Approximate values from a learned model for possibly hypothetical materials:

Calculations on KLaF$_4$ (No. 141) with ML-r2SCAN and HSE06 yield an electronic contribution to the dielectric constant of 2.18. Calculations on NaBiNiWO6 (P21) with ML-DFT (r2SCAN) yield an electronic contribution to the dielectric constant of 5.27. Calculations on Ba$_3$Tb$_2$O$_5$Cl$_2$ (No. 139) with ML-DFT (r2SCAN) yield an ion-clamped dielectric constant (r²SCAN) of 3.63. With ML-DFT (r2SCAN), we obtain for KMg4P3 (R-3m) an electronic contribution to the dielectric constant of 6.20. Calculations on AlAs$_4$PSeS$_9$ (No. 1) with ML-r2SCAN and r2SCAN+rVV10 yield an electronic contribution to the dielectric constant of 6.05. Calculations on Sc$_2$CO (No. 115) with ML-hybrid DFT (HSE06) yield an electronic contribution to the dielectric constant of 9.7. Calculations on CuNiAl$_4$O$_8$ (No. 12) with ML-hybrid DFT (HSE06) yield an electronic contribution to the dielectric constant of 3.40. With ML-DFT (r2SCAN), we obtain for SrLaAlGeO$_6$ (No. 216) an ion-clamped dielectric constant (r²SCAN) of 4.09. With ML-DFT (r2SCAN), we obtain for NaCs$_2$LaS$_3$ (No. 11) an ion-clamped dielectric constant (r²SCAN) of 3.88. Calculations on SrLa$_2$O$_4$ (No. 60) with ML-hybrid DFT (HSE06) yield an electronic contribution to the dielectric constant of 3.81. With ML-DFT (r2SCAN), we obtain for BaTeO$_3$ (No. 141) an electronic contribution to the dielectric constant of 3.55. Calculations on SrTl$_4$O$_6$F$_2$ (No. 2) with ML-hybrid DFT (HSE06) yield an electronic contribution to the dielectric constant of 4.80. Calculations on Ba3CuTa2O9 (P63/mmc) with ML-r2SCAN and HSE06 yield an electronic contribution to the dielectric constant of 4.28. With ML-DFT (r2SCAN), we obtain for Zn$_2$BeTe$_2$S (No. 36) an ion-clamped dielectric constant (r²SCAN) of 6.79. With ML-DFT (r2SCAN), we obtain for Pb3F2S6 (R-3m) an electronic contribution to the dielectric constant of 7.00. Calculations on Ba$_3$Ta$_2$O$_8$ (No. 5) with ML-HSE06, on the structure from r2SCAN yield an ion-clamped dielectric constant from the HSE06 hybrid functional of 3.37. Calculations on Tb$_2$CuO$_4$ (No. 139) with ML-PBEsol+U yield an electronic contribution to the dielectric constant of 6.18. Calculations on TmIn$_3$Cu$_4$O$_{12}$ (No. 62) with ML-r2SCAN+U yield an electronic contribution to the dielectric constant of 8.1. Calculations on Y(SeO$_4$)F (No. 12) with ML-hybrid DFT (HSE06) yield an electronic contribution to the dielectric constant of 2.60. Calculations on NaNdGa$_4$S$_8$ (No. 70) with ML-DFT (r2SCAN) yield an electronic contribution to the dielectric constant of 5.37. Calculations on SrBeO$_2$ (No. 152) with ML-DFT (r2SCAN) yield an electronic contribution to the dielectric constant of 3.22. With ML-DFT (r2SCAN), we obtain for GaSnTaS5 (P-1) an ion-clamped dielectric constant (r²SCAN) of 10.5. With ML-DFT (r2SCAN), we obtain for RaZnO$_2$ (No. 11) an electronic contribution to the dielectric constant of 4.02. With ML-hybrid DFT (HSE06), we obtain for Ca$_2$EuSbO$_6$ (No. 7) an electronic contribution to the dielectric constant of 3.56.